Approximate values from a learned model for real and hypothetical materials.

We ran ML-r2SCAN+rVV10 shifted to the HSE06 gap on ZnCdBr4 (R-3m) and found that its direct optical absorption onset E_onset at 10 μm⁻¹ is 5.17 eV.
We ran ML-r2SCAN+U+rVV10 shifted to the HSE06 gap on monoclinic PbIrMn4F24 (P2_1, no. 4) and found that its direct optical absorption onset E_onset at 10 μm⁻¹ is 3.27 eV.
We ran ML-r2SCAN shifted to the HSE06 gap on monoclinic Ta2AlNa2O6 (C2/m, no. 12) and found that its direct optical absorption onset E_onset at 10 μm⁻¹ is 1.78 eV.
When trigonal Mo2HgSn2F12 (P3m1, no. 156) is calculated with ML-r2SCAN+U+rVV10 shifted to the HSE06 gap, the direct optical absorption onset E_onset at 10 μm⁻¹ is 3.18 eV.